Q: What does ML-r²SCAN with HSE06 band edges give for Hf5Sn3 on c-BN(001) (remark: this method failed a lab check)?
A: The Schottky barrier to the conduction band is 3.03 eV.

Q: What does ML-r²SCAN with HSE06 band edges give for the ZnO(0001)–TiIr3 interface (remark: this method failed a lab check)?
A: The Schottky barrier to the conduction band is -0.64 eV.

Task: estimate the ML-r²SCAN with HSE06 band edges result for the GaN(0001)–PtSi interface (remark: this method failed a lab check).
Answer: Schottky barrier to the conduction band 1.06 eV

Task: estimate the ML-r²SCAN with HSE06 band edges result for the CdZnTe2(001)–Zr5Ge3 interface (remark: this method failed a lab check).
Answer: Schottky barrier to the conduction band 0.71 eV

Q: What does ML-r²SCAN with HSE06 band edges give for the c-BN(110)–CoSn2 interface (remark: this method failed a lab check)?
A: The Schottky barrier to the conduction band is 2.46 eV.

Task: estimate the ML-r²SCAN with HSE06 band edges result for the H-terminated diamond(111)–Sn interface (remark: this method failed a lab check).
Answer: Schottky barrier to the conduction band 4.85 eV

Task: estimate the ML-r²SCAN with HSE06 band edges result for the c-BN(001)–Au2Pb interface (remark: this method failed a lab check).
Answer: Schottky barrier to the conduction band 3.20 eV

Q: What does ML-r²SCAN with HSE06 band edges give for Ta3Sn on AlGaAs2(110) (remark: this method failed a lab check)?
A: The Schottky barrier to the conduction band is 0.83 eV.

Task: estimate the ML-r²SCAN with HSE06 band edges result for the ZnTe(001)–TaAl3 interface (remark: this method failed a lab check).
Answer: Schottky barrier to the conduction band 0.99 eV

Q: What does ML-r²SCAN with HSE06 band edges give for the O-terminated diamond(111)–Zr2Ni interface (remark: this method failed a lab check)?
A: The Schottky barrier to the conduction band is 3.62 eV.

Q: What does ML-r²SCAN with HSE06 band edges give for Zr3Cu4Si2 on AlN(10-10) (remark: this method failed a lab check)?
A: The Schottky barrier to the conduction band is 2.46 eV.

Task: estimate the ML-r²SCAN with HSE06 band edges result for the Ge(110)–Cr3Ge interface (remark: this method failed a lab check).
Answer: Schottky barrier to the conduction band 0.56 eV

Task: estimate the ML-r²SCAN with HSE06 band edges result for the ZnO(000-1)–YSe interface (remark: this method failed a lab check).
Answer: Schottky barrier to the conduction band 0.22 eV

Task: estimate the ML-r²SCAN with HSE06 band edges result for Mg2Y on c-BN(001) (remark: this method failed a lab check).
Answer: Schottky barrier to the conduction band 3.22 eV

Q: What does ML-r²SCAN with HSE06 band edges give for the InGaAs2(110)–Zr5Pb3 interface (remark: this method failed a lab check)?
A: The Schottky barrier to the conduction band is -0.16 eV.

Task: estimate the ML-r²SCAN with HSE06 band edges result for the ZnS(001)–CoSn2 interface (remark: this method failed a lab check).
Answer: Schottky barrier to the conduction band 1.51 eV

Q: What does ML-r²SCAN with HSE06 band edges give for HfB2 on AlGaN2(000-1) (remark: this method failed a lab check)?
A: The Schottky barrier to the conduction band is 1.34 eV.

Q: What does ML-r²SCAN with HSE06 band edges give for the 6H-SiC(0001)–TiSb interface (remark: this method failed a lab check)?
A: The Schottky barrier to the conduction band is 0.69 eV.

Q: What does ML-r²SCAN with HSE06 band edges give for ZrCr2 on Ga2AsSb(001) (remark: this method failed a lab check)?
A: The Schottky barrier to the conduction band is 0.09 eV.

Q: What does ML-r²SCAN with HSE06 band edges give for the AlGaN2(0001)–Ca5Ag3 interface (remark: this method failed a lab check)?
A: The Schottky barrier to the conduction band is 1.28 eV.

Q: What does ML-r²SCAN with HSE06 band edges give for the InGaP2(001)–VPt3 interface (remark: this method failed a lab check)?
A: The Schottky barrier to the conduction band is 0.85 eV.

Task: estimate the ML-r²SCAN with HSE06 band edges result for TiNi3 on N-terminated diamond(110) (remark: this method failed a lab check).
Answer: Schottky barrier to the conduction band 2.67 eV

Task: estimate the ML-r²SCAN with HSE06 band edges result for the 4H-SiC(0001)–Ni2B interface (remark: this method failed a lab check).
Answer: Schottky barrier to the conduction band 1.52 eV

Task: estimate the ML-r²SCAN with HSE06 band edges result for the ZnO(0001)–RhO2 interface (remark: this method failed a lab check).
Answer: Schottky barrier to the conduction band 1.36 eV